In addition, the ML-estimated band gap of I2O7 is 3.51 eV.

In addition, the ML-estimated thermal conductivity κ of WP0.95Ge0.05 is 23.7 W/(m K).

In addition, the ML-estimated Debye temperature Θ_D of Ag₀.₈₅Au₀.₁₅ is 240 K.

In addition, the ML-estimated direct gap of Hg₂Bi₂O₅ is 2.75 eV.